SrLaInO4 (Pca21), Sc on La's site, in the growth that favours it most / ML-r2SCAN with HSE06 band edges (remark: further charges may be stable) / ΔHf (EF = E_VBM + Eg/2) 1.19 eV
AsIn (P6₃mc, hexagonal), O atom occupying an As lattice site, at the allowed chemical potentials that minimize its formation energy / ML-r2SCAN+rVV10 with HSE06 band edges (remark: further charges may be stable) / ΔHf (EF = E_VBM + Eg/2) 1.42 eV